Machine-learning estimates for known or invented materials (not simulated directly)

With ML-DFT (r2SCAN), we obtain for Pt4FeGa (P4/mcc) a maximum plasma energy ħω_p of 5.0 eV.
With ML-r²SCAN+U, we obtain for MgP2O4 (P4_2/mbc) a constant-volume specific heat capacity at 298 K of 0.80 J g⁻¹ K⁻¹.